Machine-learning estimates, not calculations

Au (111) (Fm$\bar{3}$m)/Cu$_{2}$ZnSiTe$_{4}$ (001) (I$\bar{4}$2m) by ML-estimated r²SCAN+rVV10 (remark: this method failed a lab check: work of separation) → work of separation 0.95 J/m²
Os (0001) on top of Li$_{2}$O (111) by ML-estimated r²SCAN+rVV10 (remark: this method failed a lab check: a work of adhesion's change between two substrates) → work of separation 0.84 J/m²
MoN (10$\bar{1}$0) (P6$_{3}$mc)/PrScO$_{3}$ (101) (Pnma) by ML-estimated r²SCAN+rVV10 (remark: this method failed a lab check: work of separation) → work of separation 2.04 J/m²
MgPd (110) (Pm$\bar{3}$m)/Ti$_{5}$Te$_{4}$ (100) (I4/m) by ML-estimated r²SCAN+rVV10 → work of separation 0.81 J/m²
Fm-3m PbSe(111) on P63/m Si3N4(0001) by ML-estimated r²SCAN+rVV10 → work of separation 1.33 J/m²
R32 Ni3S2(10-11) on P21/m Ir4Si5(001) by ML-estimated r²SCAN+rVV10 → work of separation 2.11 J/m²
TeO$_{3}$ (0001) (R$\bar{3}$c)/BeSiN$_{2}$ (100) (Pna2$_{1}$) by ML-estimated r²SCAN+rVV10 → work of separation 3.18 J/m²
TbMg (110) (Pm$\bar{3}$m)/FeNi$_{3}$ (100) (Pm$\bar{3}$m) by ML-estimated r²SCAN+rVV10 → work of separation 3.33 J/m²
Al (001) on top of LaB$_{6}$ (111) by ML-estimated r²SCAN+rVV10 (remark: this method has passed no lab check, and failed one on pairs that react) → work of separation 1.43 J/m²
P4/mmm PdHg(101) on P6/mmm YCu5(0001) by ML-estimated r²SCAN+rVV10 → work of separation 3 J/m²
NbRu (101) (P4/mmm)/TiN (100) (Fm$\bar{3}$m) by ML-estimated r²SCAN+rVV10 → work of separation 3.25 J/m²
Cmcm CrB(021) on R-3m Ba2NF(10-14) by ML-estimated r²SCAN+rVV10 (remark: this method failed a lab check: work of separation) → work of separation 2.1 J/m²